KTaO3–PbHfxGe1−xO3 (x = 0.5) heterointerface, pseudomorphic on GdScO3(001)
functional: an ML model of a dielectric-dependent hybrid+SOC
remark: this method failed a lab check
hole barrier from the first layer into the second: -0.92 eV

LaAl0.25In0.75O3/SrZr0.5Sn0.5O3 on KNbO3(001)
functional: an ML model of a dielectric-dependent hybrid+SOC
remark: this method failed a lab check
hole barrier from the first layer into the second: 0.91 eV

CaZrxGe1−xO3 (x = 0.5)–AgNbO3 heterointerface, pseudomorphic on Y0.5Bi0.5Sc0.25Lu0.75O3(001)
functional: an ML model of a dielectric-dependent hybrid+SOC
remark: this method failed a lab check
hole barrier from the first layer into the second: -1.22 eV

β-Ga2O3–β-Al1.25In0.5Ga0.25O3 heterointerface, pseudomorphic on β-Al1.5In0.5O3(−201)
functional: an ML model of a dielectric-dependent hybrid+SOC
remark: this method failed a lab check
hole barrier from the first layer into the second: -0.10 eV

SrSnxTi1−xO3 (x = 0.25)–YAlxIn1−xO3 (x = 0.25) heterointerface, pseudomorphic on SrTiO3(001)
functional: an ML model of a dielectric-dependent hybrid+SOC
remark: this method failed a lab check
hole barrier from the first layer into the second: -0.11 eV

NaNbO3/CaHfO3 on SrTiO3(001)
functional: an ML model of a dielectric-dependent hybrid+SOC
remark: this method failed a lab check
hole barrier from the first layer into the second: 0.22 eV

PbHfO3–BiAlxSc1−xO3 (x = 0.25) heterointerface, pseudomorphic on BaZrO3(001)
functional: an ML model of a dielectric-dependent hybrid+SOC
remark: this method failed a lab check
hole barrier from the first layer into the second: 0.10 eV

β-Ga2O3–β-Al0.75In0.5Ga0.75O3 heterointerface, pseudomorphic on β-Al0.25Ga1.75O3(−201)
functional: an ML model of a dielectric-dependent hybrid+SOC
remark: this method failed a lab check
hole barrier from the first layer into the second: -0.32 eV

Ba0.5Pb0.5Hf0.25Ge0.75O3–SrHfxSn1−xO3 (x = 0.75) heterointerface, pseudomorphic on NdScO3(001)
functional: an ML model of a dielectric-dependent hybrid+SOC
remark: this method failed a lab check
hole barrier from the first layer into the second: 1.00 eV

LaAl0.5Lu0.5O3/KNbO3 on KTaO3(001)
functional: an ML model of a dielectric-dependent hybrid+SOC
remark: this method failed a lab check
hole barrier from the first layer into the second: 0.13 eV

Ba0.5Ca0.5Hf0.25Ti0.75O3–BiScO3 heterointerface, pseudomorphic on SrSnO3(001)
functional: an ML model of a dielectric-dependent hybrid+SOC
remark: this method failed a lab check
hole barrier from the first layer into the second: -0.82 eV

β-In0.25Ga1.75O3/β-Al1.25In0.25Ga0.5O3 on β-Ga2O3(010)
functional: an ML model of a dielectric-dependent hybrid+SOC
remark: this method failed a lab check
hole barrier from the first layer into the second: 0.10 eV